Estimated by a model fitted to DFT

Ta2C(01-11) (P-3m1)/GeTe(100) (Fm-3m) interface | ML-r2SCAN+rVV10 (remark: this method failed a lab check: work of separation) | ideal work of separation 2.15 J m⁻²
F-43m BAs(111)A on R-3m Ba2NF(0001) | ML-r2SCAN+rVV10 | ideal work of separation 0.77 J m⁻²